Output of a DFT surrogate (not simulated directly)

Ba4Ti3O10 (Fmm2), C on O's site by ML-r²SCAN with HSE06 band edges (remark: further charges may be stable) => transition level ε(0/-) measured from the VBM 2.59 eV
NbLiO3 (R3c, No. 161), H_i by ML-hybrid DFT (HSE06) (remark: further charges may be stable) => transition level ε(0/-) measured from the VBM 4.65 eV
GaCuTeSe (Cc, No. 9), N_Te by ML-r²SCAN+rVV10 with HSE06 band edges (remark: further charges may be stable) => transition level ε(0/-) measured from the VBM 0.02 eV
In2Sr3N4 (Pnnm, No. 58), In_Sr by ML-hybrid DFT (HSE06) (remark: further charges may be stable) => transition level ε(0/-) measured from the VBM 1.58 eV
gamma-Ta2Ba4O9 (P63/m, No. 176), Cl_O by ML-hybrid DFT (HSE06) (remark: further charges may be stable) => transition level ε(0/-) measured from the VBM 4.88 eV
InGaPt2Zr2 (I-42d, No. 122), V_Ga by ML-hybrid DFT (HSE06) (remark: further charges may be stable) => transition level ε(0/-) measured from the VBM 0.73 eV
AlCdSbS (R3m, No. 160), V_S by ML-r²SCAN+rVV10 with HSE06 band edges (remark: further charges may be stable) => transition level ε(0/-) measured from the VBM 1.00 eV
Hg3MgTe4 (P-43m, No. 215), Ni_Mg by ML-hybrid DFT (HSE06) (remark: further charges may be stable) => transition level ε(0/-) measured from the VBM 0.76 eV
Zn7CdSe8 (F-43m, No. 216), Co_Zn by ML-r²SCAN with HSE06 band edges (remark: further charges may be stable) => transition level ε(0/-) measured from the VBM 2.20 eV
Na2Sn4O9 (P-3c1), Si on Sn's site by ML-r²SCAN with HSE06 band edges (remark: further charges may be stable) => transition level ε(0/-) measured from the VBM 4.27 eV
Al2(CN2)3 (R-3c), Sn on N's site by ML-r²SCAN with HSE06 band edges (remark: further charges may be stable) => transition level ε(0/-) measured from the VBM 3.03 eV
In2BaSe4 (Fddd, No. 70), Te_Se by ML-r²SCAN+rVV10 with HSE06 band edges (remark: further charges may be stable) => transition level ε(0/-) measured from the VBM 2.74 eV